Estimated by a model fitted to DFT

According to ML-predicted r²SCAN+rVV10, Pnma Ru2Si(010) on P63/mmc Mg(0001) has an interface separation energy of 2.9 J/m^2.
According to ML-predicted r²SCAN+rVV10, Ca4P2O (001) grown on AgTaF6 (001) has an interface separation energy of 1.31 J/m^2.